Values estimated by a neural network for known or invented materials (not simulated directly).

At the ML-r²SCAN level, AlScNiPt [P-43m] shows a 450 nm reflectance of 40.8 %. According to ML-r²SCAN+rVV10 and r²SCAN, La6MgBe2Se6S6 [Ama2] has a hole-polaron binding energy Eb of 57 meV. According to ML-r²SCAN+rVV10 and r²SCAN, SrBeZnSbAs [Cmc21] has an elastic modulus c33 of 90 GPa. At the ML-r²SCAN level, monoclinic FeIrHfAu [C2/c] shows an atomisation energy per atom of 5.89 eV atom⁻¹. At the ML-r²SCAN+rVV10 level, Ta2Ti4GaAu2C4 [C2] shows a DOS(EF) of 0.428 per eV per atom. At the ML-r²SCAN+rVV10 and r²SCAN level, triclinic KLiTl2Te3S [P1] shows a maximum squared thickness-shear coupling factor of 6.4 %. According to ML-r²SCAN, trigonal HgAlAsS [P312] has a maximum squared thickness-shear coupling factor of 2.0 %. At the ML-r²SCAN level, orthorhombic BaEu2Zr11Ir4 [Pmmm] shows a product of resistivity and mean free path of 26.1 ×10⁻¹⁶ Ω m². At the ML-r²SCAN level, triclinic Ca11Nb6O26 [P-1] shows a longitudinal speed of sound of 7.29 km s⁻¹. At the ML-r²SCAN shifted to the HSE06 gap level, hexagonal Ba5Nb3O12F [P6_3/m] shows an index of refraction at 589 nm for light polarized perpendicular to the c-axis of 1.87. According to ML-r²SCAN+rVV10 shifted to the HSE06 gap, triclinic Tl2SiTe3 [P-1] has a limiting efficiency of a 0.5-micrometre-thick solar cell based on the direct absorption spectrum of 24.3 %. At the ML-r²SCAN+rVV10 and r²SCAN level, orthorhombic K8LiIn4P7 [Pca2_1] shows a hole effective mass including the polaron correction of 2.01 m_0. According to ML-r²SCAN+rVV10, Sr6SbP3 [P21/m] has a valence-band separation Ev1 − Ev2 of 0.028 eV. According to ML-r²SCAN, rhombohedral ZnCr2Ni10Ge3C3 [R3m] has an ε2^inter(0.75 eV) of 47.0. At the ML-r²SCAN level, orthorhombic Gd3Ni2Sn7 [Cmmm] shows a worst-axis resistivity scaling figure of merit ρ0 × λ of 47.1 ×10⁻¹⁶ Ω m². According to ML-r²SCAN+U, triclinic CuGa2O5 [P1] has an energy of the lowest non-ferromagnetic order relative to the ferromagnetic state of -7 meV per magnetic atom. At the ML-r²SCAN level, Zr6AgSi [I4/mmm] shows an ε2^inter(0.5 eV) of 86. According to ML-r²SCAN, Mn4Hg3Bi4Sb6 [F222] has an ε2^inter(2 eV) of 26.3. At the ML-r²SCAN+rVV10 level, Y4VTe2S [P2/m] shows a normalized volume derivative of the magnetic moment, (V/M)(dM/dV) of 0.78. According to ML-r²SCAN, hexagonal Hf4In3Fe9Ag8 [P6/mmm] has a spin polarization of the density of states at the Fermi level of -19 %. According to ML-r²SCAN, cubic Cs2O [Fm-3m] has an elastic modulus c12 of 16 GPa. At the ML-r²SCAN shifted to the HSE06 gap level, Ba4HfZrTiGeO12 [P-1] shows a limiting efficiency of a 0.5-micrometre-thick solar cell based on the direct absorption spectrum of 0.0 %. At the ML-r²SCAN level, rhombohedral Li3MoS3F3 [R3] shows a hole–LO-phonon Fröhlich coupling αh of 3.15. At the ML-r²SCAN level, orthorhombic CaZn2In2 [Pmma] shows an ε2^inter(2 eV) of 29.1. At the ML-r²SCAN+rVV10 and r²SCAN level, tetragonal Na2AgPSe4 [I-4] shows an electron polaron stabilization energy of 35 meV. At the ML-r²SCAN level, monoclinic CaZrTi2O7 [P2_1/c] shows an elastic modulus c33 of 254 GPa. According to ML-r²SCAN, trigonal Y8AgAs5 [P31m] has an atomization energy per atom with SOC of 4.89 eV atom⁻¹. At the ML-r²SCAN shifted to the HSE06 gap + spin-orbit coupling level, rhombohedral RbPaF6 [R-3] shows a long-wavelength index of refraction of 1.487. According to ML-r²SCAN+U, monoclinic MnPt2F6 [C2/c] has a normalized volume derivative of the magnetic moment, (V/M)(dM/dV) of 0.02. At the ML-r²SCAN level, tetragonal SrRhPtGe2 [P4/nmm] shows a worst-axis resistivity scaling figure of merit ρ0 × λ of 40.8 ×10⁻¹⁶ Ω m². At the ML-r²SCAN level, Ca2FeRhPd4 [Amm2] shows a net magnetization of 0.292 T. According to ML-r²SCAN, rhombohedral Sr3CaMnO6 [R-3c] has a vibrational free energy at 50 K of 56.4 meV per atom.